Estimated by a model fitted to DFT

{"formula": "I4/mcm Hf2Ge(112) on P-3m1 MgCl2(0001)", "xc": "estimated r2SCAN+rVV10", "remark": "this method failed a lab check: work of separation", "work of separation [J/m²]": 0.34}
{"formula": "P63/mmc MoTe2(0001) on C2/c ZnSiO3(100)", "xc": "estimated r2SCAN+rVV10", "work of separation [J/m²]": 0.49}
{"formula": "Fm-3m Pb(111) on I4/mmm Dy2O2Te(101)", "xc": "estimated r2SCAN+rVV10", "remark": "this method failed a lab check: work of separation", "work of separation [J/m²]": 0.65}
{"formula": "Bi(01-12) [R-3m]/LaRh2(110) [Fd-3m] interface", "xc": "estimated r2SCAN+rVV10", "work of separation [J/m²]": 2.2}
{"formula": "Pd3Sn(111) [Pm-3m]/Nb5Ge3(101) [I4/mcm] interface", "xc": "estimated r2SCAN+rVV10", "work of separation [J/m²]": 3.15}
{"formula": "Au(001)/AlF3(10−10) stack", "xc": "estimated r2SCAN+rVV10", "remark": "this method failed a lab check: a work of adhesion's change between two substrates", "work of separation [J/m²]": 0.24}
{"formula": "P21/c Pb2O3(10-1) on P-43m Cu3TaTe4(110)", "xc": "estimated r2SCAN+rVV10", "work of separation [J/m²]": 0.77}
{"formula": "Fd-3m TiW(100) [bcc (100)] on Pm-3m ThRh3(100)", "xc": "estimated r2SCAN+rVV10", "work of separation [J/m²]": 5.98}
{"formula": "SnO2(100) [P42/mnm]/HfSe3(001) [P21/m] interface", "xc": "estimated r2SCAN+rVV10", "work of separation [J/m²]": 0.28}
{"formula": "Sc5Si3(0001) [P63/mcm]/AlB2(0001) [P6/mmm] interface", "xc": "estimated r2SCAN+rVV10", "work of separation [J/m²]": 3.33}
{"formula": "Ti6Ge5(010) [Ibam]/TbMg(100) [Pm-3m] interface", "xc": "estimated r2SCAN+rVV10", "work of separation [J/m²]": 2.65}
{"formula": "Ta3Al2C(110) [P4132]/TiAl(101) [P4/mmm] interface", "xc": "estimated r2SCAN+rVV10", "work of separation [J/m²]": 3.76}
{"formula": "C2/m Pt3Si(110) on P-3m1 Ta2C(0001)", "xc": "estimated r2SCAN+rVV10", "work of separation [J/m²]": 5.55}
{"formula": "Ca(111)/ReB2(11−20) stack", "xc": "estimated r2SCAN+rVV10", "remark": "this method has passed no lab check, and failed one on pairs that react", "work of separation [J/m²]": 2.98}
{"formula": "P63/mmc ZrNi3(10-11) on I4/mcm Ta2Ni(101)", "xc": "estimated r2SCAN+rVV10", "work of separation [J/m²]": 5.42}
{"formula": "Pnma Fe3C(010) on Pna21 MgGeN2(100)", "xc": "estimated r2SCAN+rVV10", "remark": "this method failed a lab check: work of separation", "work of separation [J/m²]": 2.71}
{"formula": "KHgF3(110) [Pm-3m]/SiC(110) [F-43m] interface", "xc": "estimated r2SCAN+rVV10", "work of separation [J/m²]": 3.84}
{"formula": "Sc2C(0001) [P-3m1]/AlTi4N3(0001) [P63/mmc] interface", "xc": "estimated r2SCAN+rVV10", "work of separation [J/m²]": 3.15}
{"formula": "Mg(0001)/B2O3(01−11) stack", "xc": "estimated r2SCAN+rVV10", "remark": "this method failed a lab check: a work of adhesion's change between two substrates", "work of separation [J/m²]": 0.32}
{"formula": "BaZrO3(110) [Pm-3m]/PtAs2(110) [Pa-3] interface", "xc": "estimated r2SCAN+rVV10", "work of separation [J/m²]": 1.28}
{"formula": "P3221 SiO2(10-10) on Pmc21 ScAlN2(010) [wurtzite (10-10)]", "xc": "estimated r2SCAN+rVV10", "work of separation [J/m²]": 3.48}
{"formula": "Rb2Te(110) [Fm-3m]/ZnCN2(110) [I-42d] interface", "xc": "estimated r2SCAN+rVV10", "work of separation [J/m²]": 0.62}
{"formula": "Ta(110) [Im-3m]/YSi2(10-11) [P6/mmm] interface", "xc": "estimated r2SCAN+rVV10", "work of separation [J/m²]": 3.71}
{"formula": "Pd2Si(11-21) [P-62m]/Mg(0001) [P63/mmc] interface", "xc": "estimated r2SCAN+rVV10", "work of separation [J/m²]": 2.26}
{"formula": "Co2MnSi(111) [Fm-3m]/PdSe(100) [P42/mbc] interface", "xc": "estimated r2SCAN+rVV10", "remark": "this method failed a lab check: work of separation", "work of separation [J/m²]": 3.03}
{"formula": "LaSn3(111) [Pm-3m]/WC(11-20) [P-6m2] interface", "xc": "estimated r2SCAN+rVV10", "work of separation [J/m²]": 2.78}
{"formula": "I4/mcm V5Si3(100) on Fm-3m PbTe(110)", "xc": "estimated r2SCAN+rVV10", "remark": "this method failed a lab check: work of separation", "work of separation [J/m²]": 2.24}
{"formula": "Sc2Se3(001) [Fddd]/La2Zr2O7(110) [Fd-3m] interface", "xc": "estimated r2SCAN+rVV10", "work of separation [J/m²]": 0.8}
{"formula": "In(101) [I4/mmm]/K2HgO2(110) [I4/mmm] interface", "xc": "estimated r2SCAN+rVV10", "remark": "this method failed a lab check: work of separation", "work of separation [J/m²]": 0.63}
{"formula": "Pm-3m BaSnO3(110) on Ima2 Ba2In2O5(100)", "xc": "estimated r2SCAN+rVV10", "work of separation [J/m²]": 2.32}
{"formula": "Lu(0001) [P63/mmc]/SnS2(0001) [P-3m1] interface", "xc": "estimated r2SCAN+rVV10", "remark": "this method failed a lab check: work of separation", "work of separation [J/m²]": 4.45}
{"formula": "Ca(001)/NbN(001) stack", "xc": "estimated r2SCAN+rVV10", "remark": "this method has passed no lab check, and failed one on pairs that react", "work of separation [J/m²]": 1.35}